Machine-learning estimates, not calculations

Q: What does surrogate r2SCAN+rVV10 give for a Ti2C (111) (Fd-3m)/SrPd5 (10-10) (P6/mmm) junction?
A: The separation work is 5.07 J m⁻².

Task: estimate the surrogate r2SCAN+rVV10 result for a Zr2Se (010) (Pnnm)/MnPd (110) (P4/mmm) junction.
Answer: separation work 2.99 J m⁻²

Q: What does surrogate r2SCAN+rVV10 give for a Nb3Au (100) (Pm-3n)/LiO (0001) (P63/mmc) junction (remark: this method failed a lab check: work of separation)?
A: The separation work is 7.11 J m⁻².

Task: estimate the surrogate r2SCAN+rVV10 result for an AgCoO2 (0001) (P63/mmc)/Si3N4 (10-10) (P63/m) junction.
Answer: separation work 1.79 J m⁻²

Q: What does surrogate r2SCAN+rVV10 give for a TiO (001) (C2/m)/ZnO (11-20) (P63mc) junction (remark: this method failed a lab check: work of separation)?
A: The separation work is 2.37 J m⁻².

Q: What does surrogate r2SCAN+rVV10 give for a KH (100) (Fm-3m)/DyNiSb (100) (F-43m) junction?
A: The separation work is 0.89 J m⁻².

Task: estimate the surrogate r2SCAN+rVV10 result for an AuSn (10-10) (P63/mmc)/Pt (100) (Fm-3m) junction.
Answer: separation work 2.97 J m⁻²

Q: What does surrogate r2SCAN+rVV10 give for a NaI (100) (Fm-3m)/PrBr3 (11-20) (P63/m) junction?
A: The separation work is 0.15 J m⁻².